Output of a DFT surrogate.

ML-DFT-r2SCAN predicts that orthorhombic SmPd5Au4 (0 1 0) [Cmmm] has a surface energy of 1.04 J/m².
ML-DFT-r2SCAN gives monoclinic CsNb6IrRhSe14 (1 0 2) [P21/m] a surface energy of 0.27 J/m².
ML-DFT-r2SCAN gives rhombohedral PbBi2Te4 (0001) [R-3m] a surface energy of 0.06 J/m².
ML-DFT-r2SCAN predicts that monoclinic Mg2SnSiN4 (1 0 0) [Pc] has a surface energy of 1.90 J/m².